Rough figures, taken from calculations and perturbed at random

At the approximate HSE06 level, the first-neighbour pair formed by substitutional Cl on the C site and the Sc-on-Si substitution in 4H-SiC shows a ε(0/-1) above the valence band maximum of 3.04 eV.
According to approximate HSE06, C at an O site next to an extra, interstitial Cu atom in alpha-Al2O3 (R-3c) (remark: C_O–Cu_i(+8) may not be converged; C_O–Cu_i(+7) may not be converged; the host may rearrange around C_O–Cu_i(+7); a level of C_O–Cu_i may be missing) has a thermodynamic +8/+7 level above the valence band of 0.43 eV.
According to approximate HSE06, substitutional As on the B sublattice next to Be at a B site in zinc-blende BAs has a (0/-1) level measured from the valence band maximum of 1.65 eV.
According to approximate HSE06, one H atom in an interstitial position and La on the Zr sublattice side by side in m-ZrO2 has a ε(0/-2) referenced to the valence band edge of 4.06 eV.
According to approximate HSE06, a complex of substitutional zinc on the aluminum sublattice and a zinc atom occupying an aluminum site in wurtzite AlN (P63mc) has a location of ε(0/-1) above the valence band edge of 0.95 eV.
According to approximate HSE06, N at a site normally held by P as a nearest neighbour of a vacant Ga site in zinc-blende GaP (remark: N_P–v_Ga can rearrange into a lower defect) has a position of the 0/-1 level above the VBM of 0.18 eV.
At the approximate HSE06 level, the Si_La-Si_La complex in hexagonal La2O3 (P-3m1) shows a +2/0 level, VBM-referenced of 4.46 eV.
At the approximate HSE06 level, Ga substituting for Sn paired with Nb on the Sn site in rutile SnO2 (P42/mnm) shows a ε(+1/0) above the valence band maximum of 0.45 eV.
According to approximate HSE06, the 1NN complex of substitutional In on the Ga site with the Ga vacancy in wurtzite GaN (remark: In_Ga–v_Ga can rearrange into a lower defect) has a location of ε(-2/-3) above the valence band edge of 2.03 eV.
According to approximate HSE06, a nearest-neighbor pair of an O atom at an interstitial site and W replacing a Hf atom in monoclinic HfO2 (remark: W_Hf–O_i(+2) is lower with its parts further apart) has a E(+2/0) − E_VBM of 1.64 eV.
At the approximate HSE06 level, an Al_C substitution in diamond shows a thermodynamic +1/0 level above the valence band of 0.04 eV.
According to approximate HSE06, the nearest-neighbour configuration of substitutional C on the Si site and a single S atom replacing O in low quartz (SiO2) (remark: C_Si–S_O can rearrange into a lower defect) has a (+1/0) level measured from the valence band maximum of 2.15 eV.
According to approximate HSE06, a La_Hf substitution next to a Si_Hf substitution in zircon-type HfSiO4 (remark: the host may rearrange around La_Hf–Si_Hf(+1)) has a thermodynamic +2/+1 level above the valence band of 0.3 eV.
According to approximate HSE06, the In_Ga-O_i complex in beta-Ga2O3 (C2/m) has a transition level above valence band (+1/0) of 1.96 eV.
At the approximate HSE06 level, Hf on the Si sublattice directly beside substitutional Al on the Si site in beta-Si3N4 (P63/m) shows a E(0/-1) − E_VBM of 1.19 eV.